Estimated by a model fitted to DFT

Calculations on the S_Ge substitutional defect directly beside S substituting for Ge in zinc-blende SiGe in F-43m (an ordered alloy) with surrogate HSE06 yield a defect-pair binding energy for S_Ge(0) + S_Ge(+1) → S_Ge–S_Ge(+1) of 1.07 eV.
With surrogate HSE06, we obtain for interstitial Mn in the +2 charge state in Al2O3 (corundum) a migration enthalpy of 3.45 eV.
With ML-HSE06, we obtain for Mn on Ti's site next to interstitial F in rutile (TiO2) a neutral-state association energy of 0.32 eV.
Calculations on an interstitial N atom immediately neighbouring a single Ni interstitial in wurtzite GaN with surrogate HSE06 yield a fixed-charge binding energy (q = +2) of -0.13 eV.
Calculations on the nearest-neighbour configuration of substitutional Ti on the Hf site and the Ba-on-Hf substitution in ferroelectric orthorhombic HfO2 with ML-HSE06 (remark: shallow levels aren't counted) yield a (-2/-3) level measured from the valence band maximum of 4.32 eV.
Calculations on a complex of Li substituting for Ga and Ca at a site normally held by Ga at nearest-neighbour separation in zinc-blende GaP in F-43m with ML-predicted HSE06 yield a binding energy (positive if they attract) (Fermi level at mid-gap) of -0.64 eV.
With ML-HSE06, we obtain for germanium in place of one zinc atom beside chlorine replacing a sulfur atom in zinc-blende ZnS (remark: shallow levels aren't counted) a transition level for +1/-1 relative to the VBM of 3.34 eV.
With ML-HSE06, we obtain for C on O's site next to a vacancy of Ga in monoclinic Ga2O3 an energy lowering upon pairing, C_O(+4) + v_Ga(+1) → C_O–v_Ga(+5) of 6.91 eV.
Calculations on a complex of Zn at a Si site and an extra, interstitial Cl atom in diamond cubic Si with ML-HSE06 yield a complex binding energy with E_F at the valence band's top of 1.23 eV.
With estimated r2SCAN, we obtain for Br on the Zr site paired with a Zr vacancy in ZrN in Fm-3m (rock-salt) a rate-limiting migration barrier of 3.36 eV.
Calculations on a single N interstitial and a single Ti atom replacing O side by side in tetragonal SrTiO3 in I4/mcm with surrogate HSE06 (remark: shallow levels aren't counted) yield a charge transition level (0/-1) below the conduction band minimum of 0.31 eV.
Calculations on the K interstitial with Sr occupying one Be site as its nearest neighbour in bromellite (BeO) with surrogate HSE06 yield a binding energy (positive if they attract) (Sr_Be(+1) + K_i(+1) → Sr_Be–K_i(+2)) of -0.19 eV.
With ML-HSE06, we obtain for a manganese interstitial paired with an O_i interstitial in monoclinic ZrO2 a binding energy (positive if they attract) (between neutral defects) of 2.6 eV.
With ML-estimated HSE06, we obtain for S substituting for C in the first coordination shell of Ga at a site normally held by C in 4H-SiC in P63mc (remark: shallow levels aren't counted) a ε(+1/0) referenced to the valence band edge of 2.96 eV.
With surrogate HSE06, we obtain for Mn replacing a B atom paired with interstitial Cl in c-BAs a pair binding energy for a Fermi level at the conduction band's bottom of 0.65 eV.
With surrogate HSE06, we obtain for Li substituting for Zr next to an extra, interstitial Na atom in Hf0.5Zr0.5O2 in hafnia's polar orthorhombic form, with Hf and Zr in alternate (001) planes a complex binding energy for total charge +1 of 0.87 eV.
Calculations on F at a site normally held by As in the first coordination shell of Be substituting for Ga in zinc-blende GaAs with ML-HSE06 (remark: shallow levels aren't counted) yield a +1/-1 charge-state transition energy above the VBM of 0.99 eV.
With surrogate r2SCAN, we obtain for Bi_int [+1] in La2O3 in P-3m1 (hexagonal) a migration energy of 0.8 eV.
With ML-estimated HSE06, we obtain for the interstitial Si atom carrying total charge 0 in Ge in Fd-3m (diamond-cubic) an activation energy for migration of 0.68 eV.
With ML-estimated HSE06, we obtain for a vacancy of P next to interstitial Mn in cubic InP in F-43m an association energy for v_P(+1) + Mn_i(+1) → v_P–Mn_i(+2) of 0.86 eV.
With surrogate r2SCAN, we obtain for H in interstitial configuration, q = -1 in SiO2 in P3221 (α-quartz) a migration barrier of 0.73 eV.
With ML-estimated HSE06, we obtain for the Sn-on-B substitution immediately neighbouring an extra K atom between lattice sites in cubic BN (remark: shallow levels aren't counted) a transition level above valence band (0/-1) of 5.78 eV.
With ML-estimated HSE06, we obtain for the interstitial Pd atom in the +1 charge state in In0.5Ga0.5As, with In and Ga in alternate (001) planes (the real alloy is mostly random) an activation energy for migration of 0.25 eV.
Calculations on a vacancy on the Se site beside As at a Se site in bulk 2H-WSe2 with estimated HSE06 (remark: shallow levels aren't counted) yield a 0/-1 ionization level above the VBM of 0.41 eV.